Machine-learning estimates, not calculations

ML-predicted r2SCAN+rVV10 gives monoclinic Pt3Si(11-1) with a 3C-Ag(100) overlayer a work of separation of 2.68 J m⁻². ML-predicted r2SCAN+rVV10 gives Cmcm CrB(010) on Pa-3 MgSe2(100) (remark: this method failed a lab check: work of separation) a work of separation of 2.39 J m⁻².